| Crystal | Symmetry | Method | Result |
|---|---|---|---|
| tetragonal Nb₅Ge₃(110) grown on zircon-type ZrSiO₄(110) | - | ML-r2SCAN+rVV10 | interface dipole potential -0.25 eV |
| tetragonal Ca₂Ag₃Mg₄Sn | P-4m2 | ML-r²SCAN | density of states at the Fermi energy 0.432 per eV per atom |